Machine-learning estimates, not calculations

We ran ML-predicted r²SCAN+rVV10 on ThGe(100) [Fm-3m] with a V$_3$Sb(100) [Pm-3n] overlayer and found that its work of separation is 2.3 J/m^2.
When Te$_3$SeO$_8$(001) [P-1] with an Y$_2$C$_3$(110) [I-43d] overlayer is calculated with ML-predicted r²SCAN+rVV10 (remark: this method failed a lab check: work of separation), the work of separation is 1.5 J/m^2.